# Predictions of a model fitted to DFT for possibly hypothetical materials (not first-principles results)

We ran ML-r2SCAN+rVV10 on cubic Fe4N(110)/SiC(110) (F-43m) (remark: this method failed a lab check) and found that its work per unit area to separate the interface into two free surfaces is 3.51 J/m².
When the (001) surface of Mg5P4 in Pnma (from the bulk band edges) is calculated with ML-HSE, the ionization potential (IP) is 4.10 eV.